Machine-learning estimates, not calculations

Within ML-estimated r²SCAN+rVV10, a film of NaI(110) [Fm-3m] on CaSnO$_3$(10-14) [R-3] is found to have a work of separation per unit area of 0.6 J m-2.

a film of CoPt(100) [P4/mmm] on YPt$_2$(100) [Fd-3m] was studied in ML-estimated r²SCAN+rVV10, where its work of separation per unit area equals 3.8 J m-2.

Within ML-estimated r²SCAN+rVV10, a film of Pb(111) [Fm-3m] on BaBiO$_3$(10-1) [C2/m] (remark: this method failed a lab check: work of separation) is found to have a work of separation per unit area of 1.2 J m-2.

P6/mmm YGa2(10-11) on P6/mmm NbB2(10-11) was studied in ML-estimated r²SCAN+rVV10, where its work of separation per unit area equals 2.2 J m-2.

Within ML-estimated r²SCAN+rVV10, a film of Pt$_5$Se$_4$(001) [P2$_1$/c] on Th$_3$Sb$_4$(110) [I-43d] (remark: this method failed a lab check: work of separation) is found to have a work of separation per unit area of 1.8 J m-2.

Within ML-estimated r²SCAN+rVV10, a film of Pd$_4$Se(100) [P-42$_1$c] on CoGa(110) [Pm-3m] is found to have a work of separation per unit area of 3.4 J m-2.

Within ML-estimated r²SCAN+rVV10, a film of Nb(100) [Im-3m] on AuSn$_4$(010) [Ccce] is found to have a work of separation per unit area of 3.1 J m-2.

a film of Dy(0001) [P6$_3$/mmc] on HgIn(10-14) [R-3m] was studied in ML-estimated r²SCAN+rVV10, where its work of separation per unit area equals 2.4 J m-2.

Within ML-estimated r²SCAN+rVV10, Pm-3m TmMg(110) on Pm-3n Nb3Ge(100) is found to have a work of separation per unit area of 3 J m-2.

Fd-3m La2Hf2O7(110) on Pnma LaCrO3(001) was studied in ML-estimated r²SCAN+rVV10, where its work of separation per unit area equals 1.2 J m-2.

Within ML-estimated r²SCAN+rVV10, a film of Pd(111) [Fm-3m] on Fe(100) [Im-3m] is found to have a work of separation per unit area of 4 J m-2.

Au(111) on Pd2Si(0001) (Fe2P structure) was studied in ML-estimated r²SCAN+rVV10 (remark: this method has passed no lab check, and failed one on pairs that react), where its interface separation energy equals 2.3 J m-2.

Within ML-estimated r²SCAN+rVV10, a film of HfTe$_2$(0001) [P-3m1] on ZnS(111)B [F-43m] (remark: this method failed a lab check: work of separation) is found to have a work of separation per unit area of 0.4 J m-2.

a film of Cu$_2$SnTe$_3$(121) [Imm2] on BaAg$_2$(011) [Imma] was studied in ML-estimated r²SCAN+rVV10, where its work of separation per unit area equals 1.3 J m-2.

a film of C(0001) [P6$_3$/mmc] on Ag$_5$SbS$_4$(110) [Cmc2$_1$] was studied in ML-estimated r²SCAN+rVV10 (remark: this method failed a lab check: work of separation), where its work of separation per unit area equals 0.3 J m-2.

a film of NbP(001) [I4$_1$md] on PtSn$_2$(111) [Fm-3m] was studied in ML-estimated r²SCAN+rVV10, where its work of separation per unit area equals 2.7 J m-2.

Within ML-estimated r²SCAN+rVV10, Pm-3m NbRh3(100) on R-3m PdCoO2(0001) is found to have a work of separation per unit area of 5.7 J m-2.

a film of CoSi$_2$(110) [Fm-3m] on CoAsS(010) [Pca2$_1$] was studied in ML-estimated r²SCAN+rVV10 (remark: this method failed a lab check: work of separation), where its work of separation per unit area equals 1.9 J m-2.

Within ML-estimated r²SCAN+rVV10, a film of Zr$_2$Ni(101) [I4/mcm] on Ta$_2$Si(101) [I4/mcm] is found to have a work of separation per unit area of 4.6 J m-2.

a film of Ti$_2$Se(100) [Pnnm] on Ti$_2$O(0001) [P-3m1] was studied in ML-estimated r²SCAN+rVV10, where its work of separation per unit area equals 3.6 J m-2.

Within ML-estimated r²SCAN+rVV10, Pnma PbCl2(001) on I4/mmm Sr2TiO4(001) is found to have a work of separation per unit area of 0.6 J m-2.

a film of BN(110) [F-43m] on ScPtSb(100) [F-43m] was studied in ML-estimated r²SCAN+rVV10, where its work of separation per unit area equals 0.9 J m-2.

a film of NbRh$_3$(111) [Pm-3m] on Tl(0001) [P6$_3$/mmc] was studied in ML-estimated r²SCAN+rVV10, where its work of separation per unit area equals 2.4 J m-2.

the Pb(111)/matlockite-type BiOCl(001) interface was studied in ML-estimated r²SCAN+rVV10 (remark: this method failed a lab check: a work of adhesion's change between two substrates), where its interface separation energy equals 0.3 J m-2.